Estimates for ideal, clean interfaces

film of GaAs(100) on SrHCl(001)
functional: estimated r²SCAN+rVV10
work of separation: 0.51 J/m^2

film of ZrIr3(110) on Zr5Si3(10-10)
functional: estimated r²SCAN+rVV10
work of separation: 5.92 J/m^2